ML estimates for known or invented materials (not first-principles results)

With ML-r2SCAN+rVV10 with HSE06 band edges, we obtain for a Sr_Rb center in CdLuRbTe3 in No. 63 (remark: further charges may be stable) a (1-/0) charge transition level above the VBM of 2.00 eV.
With ML-HSE06, we obtain for Te vacancy in Ga2AlAsTe3 in P2221 (remark: further charges may be stable) a (1-/0) charge transition level above the VBM of 0.85 eV.